These calculated values have been blurred a little, so none is exact

Formula	Space group	Case	Functional	Remark	Result
GaSb	F-43m	W migration by the interstitial mechanism, zinc-blende, charge 0	approximate r2SCAN	At the highest saddle the closed shell isn't the lowest electronic state; If the spin changes on the way, to 2 unpaired electrons, the barrier in r2SCAN in the smaller cell could be as low as 1.24 eV; In r2SCAN, in the smaller cell, this record's own spin lies at only 1.50 eV at the highest saddle of the path with 2 unpaired electrons; If the spin changes on the way, to 4 unpaired electrons, the barrier in HSE06 could be as low as 1.10 eV	migration enthalpy (in all three dimensions) 1.87 eV
monoclinic HfO2	-	Ta_Hf-Y_Hf complex	approximate HSE06	-	reaction energy gain for Ta_Hf(+1) + Y_Hf(0) → Ta_Hf–Y_Hf(+1) -0.02 eV
zinc-blende GaP	-	extra, interstitial H atom beside a Mg atom occupying a Ga site	approximate HSE06	-	0/-2 thermodynamic level (from VBM) 1.45 eV
4H-SiC	-	complex of sulfur substituting for carbon and an extra, interstitial oxygen atom	approximate HSE06	S_C–O_i(+2) is lower with its parts further apart	thermodynamic charge transition level (+2/0) from the valence band 0.94 eV
cubic In2O3	-	Zn occupying one In site directly beside Al on the In sublattice	approximate HSE06	-	binding energy at E_F = mid-gap 0.38 eV
Sc2O3	Ia-3	O-site N with an adjacent O vacancy in the -1 charge state, bixbyite	approximate HSE06	-	hopping barrier for long-range diffusion (in all three dimensions) 3.07 eV
β-Si3N4	P63/m	V_Si defect in the first coordination shell of Ti on the Si sublattice	approximate HSE06	Ti_Si–v_Si(-4) may not be converged; Ti_Si–v_Si can rearrange into a lower defect; v_Si(-4) may not be converged; v_Si can rearrange into a lower defect	reaction energy gain for Ti_Si(0) + v_Si(-4) → Ti_Si–v_Si(-4) 1.81 eV
rhombohedral LiTaO3	-	C_i [+4]	approximate r2SCAN	In r2SCAN a form with the displaced host atom further from the guest, or the host further rearranged, lies up to 0.2 eV below the lowest compact form	hopping barrier for long-range diffusion (in all three dimensions) 1.42 eV
zinc-blende CdTe	-	1NN complex of a single Te vacancy with one P atom in place of a host Te atom	approximate HSE06	-	binding energy (positive if they attract) (P_Te(-1) + v_Te(+2) → P_Te–v_Te(+1)) 0.47 eV
HfZrO4	Pc	Ga on Hf's site next to N on O's site, an ordered alloy	approximate HSE06	-	ε(+3/+2) referenced to the valence band edge 1.61 eV
diamond cubic Si	Fd-3m	complex of a platinum atom occupying a silicon site and a Li_i interstitial	approximate HSE06	-	binding energy evaluated at the conduction band's bottom 1.28 eV
wurtzite GaN	-	vacancy on the Ga site paired with an extra, interstitial H atom	approximate HSE06	-	complex binding energy with E_F at the conduction band's bottom 3.51 eV
α-quartz SiO2	P3221	first-neighbour pair formed by substitutional Ge on the Si site and a single Mg atom replacing Si	approximate HSE06	-	reaction energy gain for Ge_Si(0) + Mg_Si(-1) → Ge_Si–Mg_Si(-1) -0.07 eV
alpha-quartz GeO2	P3121	N_O substitutional defect and the Si_Ge substitutional defect on neighbouring sites	approximate HSE06	-	binding energy (positive if they attract) (N_O(+1) + Si_Ge(0) → N_O–Si_Ge(+1)) -0.25 eV
β-Ga2O3	-	C_O substitutional defect in the first coordination shell of the In-on-Ga substitution	approximate HSE06	-	energy gain upon C_O(-1) + In_Ga(0) → C_O–In_Ga(-1) -0.25 eV
zinc-blende InP	F-43m	Zn on In's site next to interstitial H	approximate HSE06	-	energy lowering upon pairing, Zn_In(-1) + H_i(+1) → Zn_In–H_i(0) 0.79 eV